Estimated by a model fitted to DFT

- P63/mmc Ti2AlN(0001) on P63/mmc Ru(10-10): ML-predicted r2SCAN+rVV10 separation work 6.3 J/m2
- AuBr(001) [P4₂/ncm] with an YPd₃(111) [Pm3̄m] overlayer: ML-predicted r2SCAN+rVV10 (remark: this method failed a lab check: work of separation) separation work 0.9 J/m2
- P6/mmm YSi2(10-10) on R-3m NaScO2(10-14): ML-predicted r2SCAN+rVV10 (remark: this method failed a lab check: work of separation) separation work 0.7 J/m2
- RuB₂(110) [Pmmn] with a Mg(0001) [P6₃/mmc] overlayer: ML-predicted r2SCAN+rVV10 separation work 2.6 J/m2
- Fm-3m GdSb(100) on P21/m TiS3(10-1): ML-predicted r2SCAN+rVV10 (remark: this method failed a lab check: work of separation) separation work 1.3 J/m2
- GeS(100) [Pnma] with a Ni₂Si(101) [Pnma] overlayer: ML-predicted r2SCAN+rVV10 (remark: this method failed a lab check: work of separation) separation work 1.6 J/m2
- CuZn(110)/Sb₂O₃(100): ML-predicted r2SCAN+rVV10 (remark: this method failed a lab check: a work of adhesion's change between two substrates) ideal work of separation (W_sep) 0.3 J/m2
- InGaAs₂(100) [P4̄m2] [zincblende (110)] with a ZnIn₂Te₄(001) [I4̄] overlayer: ML-predicted r2SCAN+rVV10 separation work 0.6 J/m2
- Os(0001) [P6₃/mmc] with a Cd(0001) [P6₃/mmc] overlayer: ML-predicted r2SCAN+rVV10 separation work 2.7 J/m2
- Bi₂TeO₅(100) [Aem2] with a ThOS(001) [P4/nmm] overlayer: ML-predicted r2SCAN+rVV10 separation work 0.6 J/m2
- CaTiO₃(010) [Pnma] with a Bi₂TeO₅(100) [Aem2] overlayer: ML-predicted r2SCAN+rVV10 separation work 1.2 J/m2
- Fm-3m YSe(100) on Pm-3m TlBr(110): ML-predicted r2SCAN+rVV10 (remark: this method failed a lab check: work of separation) separation work 0.5 J/m2